Q: What does ML-r2SCAN with HSE06's shift give for amorphous Ta-Ca-Al-O-N (cation ratio Ta:Ca:Al = 55:39:6, N/(N+O) = 0.44) (remark: a learned potential made the glass; this method failed a lab check)?
A: The estimated optical band gap (Tauc) is 3.54 eV.

Task: estimate the ML-HSE06 hybrid DFT result for FrRbBr2 (space group #166).
Answer: estimated E_gap 5.20 eV

Task: estimate the ML-r2SCAN meta-GGA result for Lu3Ta12NbO36 (space group #6).
Answer: rigidity modulus 82 GPa

Q: What does ML-G0W0 with spin-orbit coupling give for Na3SiSe3 (space group #2)?
A: The estimated E_gap is 4.25 eV.

Task: estimate the ML-r2SCAN+rVV10 result for nitrosonium hexafluorophosphate (space group #1).
Answer: electron band mass 16.8 m_e

Task: estimate the ML-r2SCAN+rVV10 result for the (01-12) facet of Ba2CdH6 (space group #164).
Answer: surface formation energy 0.55 J m-2

Q: What does ML-r2SCAN meta-GGA give for In3Fe3Cu8O17 (space group #139)?
A: The m_h* is 2.36 m_e.

Task: estimate the ML-r2SCAN meta-GGA result for Na3LiAg4F8 (space group #3).
Answer: electron band mass 0.61 m_e

Task: estimate the ML-r2SCAN meta-GGA result for the (1-10) facet of Cs2K2GeO4 (space group #2).
Answer: ionization potential (IP) 2.76 eV

Q: What does an ML model of a dielectric-dependent hybrid + SOC give for BaSn0.25Ti0.75O3/YInO3 on YInO3(001) (remark: this method failed a lab check)?
A: The conduction band offset of the second layer with respect to the first layer is 1.43 eV.

Q: What does ML-r2SCAN meta-GGA give for the neutral point defect Va_{C} in WTc3C2 (space group #187) (C-rich)?
A: The formation energy is 1.89 eV.

Task: estimate the ML-r2SCAN+rVV10 result for amorphous ZrTiHfTaOx (Zr:Ti:Hf:Ta = 57:20:19:4) (remark: a learned potential made the glass).
Answer: Young's modulus 137 GPa

Q: What does ML-r2SCAN meta-GGA give for Y4PdPt2Rh (space group #123)?
A: The bulk modulus B_0 is 115 GPa.

Q: What does ML-r2SCAN+rVV10 give for InAl4Sb5 (space group Imm2) (at 300 K)?
A: The κ_L (isotopically pure) is 19.7 W/(m K).

Q: What does ML-r2SCAN+rVV10 with HSE06 band edges give for Fd-3m Ge(110) with a R3m InGaZnO4(11-20) overlayer, coincidence cell 2?
A: The valence band offset of the film with respect to the substrate is -2.92 eV.

Task: estimate the ML-r2SCAN meta-GGA result for FeOsSi2 (space group #4).
Answer: Drude plasma energy ħΩ_p 1.16 eV

Q: What does ML-r2SCAN meta-GGA give for Th5SiSe4 (space group #71)?
A: The Drude plasma energy ħΩ_p is 4.57 eV.

Task: estimate the ML-r2SCAN+rVV10 result for P-3m1 Mg3Sb2(0001) on top of P21/c LaTaO4(001) (remark: this method failed a lab check).
Answer: interfacial work of separation 1.20 J m-2

Task: estimate the ML-HSE06 hybrid DFT result for BaMgInH7 (space group #225).
Answer: estimated E_gap 2.74 eV

Task: estimate the ML-r2SCAN+rVV10 result for the (100) facet of RbK(NH2)2 (space group #6).
Answer: surface formation energy 0.23 J m-2

Q: What does ML-r2SCAN+rVV10 give for In(101) on BaO-ended BaTiO3(001) (cubic perovskite structure) (remark: this method failed a lab check)?
A: The interfacial work of separation is 0.57 J m-2.

Q: What does ML-r2SCAN meta-GGA give for Sc3Sb9Se2O22 (space group #166)?
A: The m_h* is 6.2 m_e.

Task: estimate the ML-r2SCAN+rVV10 result for the neutral point defect Va_{Te} in Mg3MnTe4 (space group #115) (Te-rich).
Answer: formation energy 3.90 eV

Q: What does ML-RPBE give for the (010) surface of ThRh2Ni3 (space group Cmmm)?
A: The energy of sulfur adsorption with the revised Perdew–Burke–Ernzerhof (RPBE) functional is -2.53 eV.

Q: What does ML-r2SCAN+rVV10 give for ordered TiTe0.5S1.5 (space group #166)?
A: The rigidity modulus is 22.1 GPa.

Q: What does ML-r2SCAN+rVV10 give for CsNa2LiBr4 (space group #63)?
A: The m_h* is 3.05 m_e.

Q: What does ML-r2SCAN meta-GGA give for Ca2YNi4Ga2 (space group #12)?
A: The rigidity modulus is 33.1 GPa.

Task: estimate the ML-r2SCAN meta-GGA result for amorphous SiTiHfBOx (Si:Ti:Hf:B = 57:18:17:8) (remark: a learned potential made the glass).
Answer: static dielectric constant 6.97

Q: What does ML-HSE06 hybrid DFT give for the (010) facet of RbYMo2O8 (space group #13) (from the bulk band edges)?
A: The ionization potential (IP) is 7.29 eV.

Task: estimate the ML-HSE06 hybrid DFT result for Sr2OF2 (space group #164).
Answer: estimated E_gap 5.57 eV

Task: estimate the ML-HSE06 hybrid DFT result for the (01-12) facet of NiAl2S4 (space group #166) (from the bulk band edges).
Answer: ionization potential (IP) 6.23 eV

Task: estimate the ML-r2SCAN meta-GGA result for NaCl-type cobalt mononitride.
Answer: bulk modulus B_0 298 GPa